Estimates for ideal, clean interfaces

[surrogate r2SCAN+rVV10] Pt(001) coating on In2O3(11−20) (corundum type) (remark: this method failed a lab check: a work of adhesion's change between two substrates): separation work = 1.72 J/m2